Estimated by a model fitted to DFT

Sr(111) on GeO2(0001) (quartz structure) | ML-estimated r2SCAN+rVV10 (remark: this method failed a lab check: a work of adhesion's change between two substrates) | work of separation W_sep 1.4 J/m^2
orthorhombic FeAl3Si2(110)/tetragonal CuAu(101) | ML-estimated r2SCAN+rVV10 | work of separation W_sep 2.61 J/m^2
tetragonal Nb4N5(100)/tetragonal PrOCl(001) | ML-estimated r2SCAN+rVV10 (remark: this method failed a lab check: work of separation) | work of separation W_sep 0.65 J/m^2
monoclinic NbSb2(20-1)/zinc-blende ZnTe(110) | ML-estimated r2SCAN+rVV10 (remark: this method failed a lab check: work of separation) | work of separation W_sep 0.4 J/m^2
tetragonal Sr2Nb5O9(001)/tetragonal V3B2(100) | ML-estimated r2SCAN+rVV10 | work of separation W_sep 3 J/m^2
trigonal BaMg2P2(0001)/trigonal SnSe2(0001) | ML-estimated r2SCAN+rVV10 | work of separation W_sep 0.52 J/m^2
P4/mbm Hf3Si2(100) on Pm-3m PaIr3(100) | ML-estimated r2SCAN+rVV10 | work of separation W_sep 5.62 J/m^2
hexagonal WB2(0001)/trigonal MgBe2N2(0001) | ML-estimated r2SCAN+rVV10 (remark: this method failed a lab check: work of separation) | work of separation W_sep 4.08 J/m^2
cubic ZrC(100)/tetragonal WSi2(001) | ML-estimated r2SCAN+rVV10 | work of separation W_sep 4.25 J/m^2
rhombohedral NiS(11-20)/tetragonal CuAl2(101) | ML-estimated r2SCAN+rVV10 | work of separation W_sep 1.96 J/m^2
Imm2 Cu2GeTe3(010) on I4/mmm Ca4As2O(101) | ML-estimated r2SCAN+rVV10 (remark: this method failed a lab check: work of separation) | work of separation W_sep 0.89 J/m^2
β-Mn-type Mo3Al2C(100)/bcc Mo(100) | ML-estimated r2SCAN+rVV10 | work of separation W_sep 5.93 J/m^2
tetragonal MnO2(110)/cubic InP(100) | ML-estimated r2SCAN+rVV10 | work of separation W_sep 1.45 J/m^2
hexagonal CuS(0001)/cubic TiW(100) [bcc (100)] | ML-estimated r2SCAN+rVV10 | work of separation W_sep 4.63 J/m^2
Fm-3m Ag(100) on Fm-3m PmPo(100) | ML-estimated r2SCAN+rVV10 | work of separation W_sep 1.44 J/m^2
P21/m HfSe3(001) on Pnma Sb2S3(100) | ML-estimated r2SCAN+rVV10 | work of separation W_sep 0.24 J/m^2
hexagonal InN(0001)A/cubic ZrO2(111) | ML-estimated r2SCAN+rVV10 | work of separation W_sep 1.81 J/m^2
fcc Pb(100)/cubic TaC(100) | ML-estimated r2SCAN+rVV10 | work of separation W_sep 1.05 J/m^2
trigonal Mg3Nb6O11(0001)/cubic Cs2SnCl6(111) | ML-estimated r2SCAN+rVV10 | work of separation W_sep 0.83 J/m^2
fcc Ni(100)/β′-TaRu(110) | ML-estimated r2SCAN+rVV10 | work of separation W_sep 5.09 J/m^2
cubic LaSb(100)/trigonal Rb2PtC2(10-10) | ML-estimated r2SCAN+rVV10 (remark: this method failed a lab check: work of separation) | work of separation W_sep 0.26 J/m^2
bcc Nb(110)/hexagonal PtSb(10-10) | ML-estimated r2SCAN+rVV10 | work of separation W_sep 2.97 J/m^2
tetragonal Ta2Si(101)/tetragonal Ta2Ni(101) | ML-estimated r2SCAN+rVV10 | work of separation W_sep 6.58 J/m^2
L12 VIr3(100)/cubic TaN(100) | ML-estimated r2SCAN+rVV10 | work of separation W_sep 4.39 J/m^2